Co$_4$GeN (C2/c), (010) face | ML-DFT (r2SCAN) | work function Φ: 4.67 eV
TmZn$_2$Co$_2$Mo$_2$ (Pnma), Vac$_{\mathrm{Co}}^{×}$, Co-rich chemical potentials | ML-DFT (r2SCAN) | formation energy: 1.37 eV
ZnCa3Ag2 (C2/m) | ML-r2SCAN+rVV10 | shear elastic modulus: 14.6 GPa
Nd2Pd3BSi4 (P-4m2) | ML-DFT (r2SCAN) | shear elastic modulus: 59 GPa
YHo2Tl9Sb6Te18 (P1) | ML-r2SCAN+rVV10 | bulk modulus B: 29.4 GPa
Ba3Sc9Ta2B12O38 (R32) | ML-DFT (r2SCAN) | predicted band gap: 0.27 eV
β-Al$_{0.25}$In$_{0.25}$Ga$_{1.5}$O$_3$/β-(Al$_{0.625}$Ga$_{0.375}$)$_2$O$_3$ heterojunction, coherently strained to ($\bar{2}$01)-oriented β-AlIn$_{0.5}$Ga$_{0.5}$O$_3$ | an ML model of a dielectric-dependent hybrid + SOC (remark: this method failed a lab check) | conduction band lineup (β-Al$_{1.25}$Ga$_{0.75}$O$_3$ measured from β-Al$_{0.25}$In$_{0.25}$Ga$_{1.5}$O$_3$): 0.84 eV
TiNiSn (110) grown on LaFeO$_3$ (001), lattice match 2 | ML-r2SCAN+rVV10 (remark: this method failed a lab check) | work of separation W$_{sep}$: 2.60 J m⁻²
a-Sn$_{28.3}$Si$_3$Ga$_{2.4}$O$_{66.3}$ | ML-DFT (r2SCAN) (remark: a learned potential made the glass) | zero-frequency dielectric constant: 13.6
AlTaO$_4$ (aluminium tantalate) (P4/mmm), (101) face | ML-DFT (r2SCAN) | IP: 7.38 eV
amorphous germanium-silicon-tellurium (20 at.% Ge, 44 at.% Si and 36 at.% Te) | ML-DFT (r2SCAN) (remark: a learned potential made the glass) | zero-frequency dielectric constant: 16.6
amorphous silicon-antimony-sulfur (48 at.% Si, 11 at.% Sb and 41 at.% S) | ML-hybrid DFT (HSE06) (remark: a learned potential made the glass) | predicted bandgap without tail states: 2.21 eV